ML estimates (not first-principles results)

Crystal & Symmetry & Functional & Valence-band spin-splitting strength α$_{v}$ [eV Å] \\
\hline
NaCaAsO$_{4}$ & P$\bar{3}$m1 & ML-r2SCAN + SOC & 0.0000 \\